# Surrogate-model predictions (not first-principles results)

With ML-r²SCAN, we obtain for tetragonal As4 Rh6 Ti1 [I4/mmm] a reflectance at 450 nm of 53.6 %. With ML-r²SCAN, we obtain for hexagonal C1 Ga1 Nb4 Pb2 Sn5 [P-6m2] a reflectance at 450 nm of 55.2 %.